## La in Co at 750 K
ML-DFT (r2SCAN) results
free energy of segregation to grain boundaries: -1.97 eV

## Na3V2CrC2N4 [C2/m]
ML-DFT (PBEsol) results
predicted band gap: 0.00 eV

## amorphous Zr24Ge3Se61Te12
ML-r2SCAN with HSE06's shift results
remark: a learned potential made the glass; this method failed a lab check
predicted Tauc gap: 1.44 eV

## RuP4 [P-1], P vacancy (V_P)
ML-hybrid DFT (HSE06) results
remark: further charges may be stable
transition level above valence band (+1/0): 0.76 eV

## Eu2MnAsO6 [P21/c]
ML-r2SCAN+U results
remark: without LO-TO splitting
highest zone-center phonon: 669 cm-1

## Fe2V2O7 [P-1], (010)-oriented surface, from the bulk band edges
ML-hybrid DFT (HSE06) results
ionization potential: 6.14 eV

## KCl(001) (rock salt type)–Rh(001) interface
ML-r2SCAN+rVV10 with HSE06 band edges results
electron barrier: 2.60 eV

## Sr3CuO2(O2)2 [P21/c]
ML-DFT (r2SCAN) results
static dielectric constant: 17.1